Estimates for ideal, clean interfaces

ML-r²SCAN+rVV10 gives orthorhombic antiperovskite Sr3SiO(100) grown on tetragonal BaTe2(112) a work of separation of 1.18 J/m².
ML-r²SCAN+rVV10 predicts that cubic Rb2S(111) grown on rhombohedral MgB9N(0001) has a work of separation of 0.91 J/m².
ML-r²SCAN+rVV10 predicts that cubic SnTe(110) grown on half-Heusler DyNiSb(110) has a work of separation of 1.55 J/m².
ML-r²SCAN+rVV10 gives cubic LaB6(111) grown on trigonal MgBe2N2(0001) (remark: this method failed a lab check: work of separation) a work of separation of 1.22 J/m².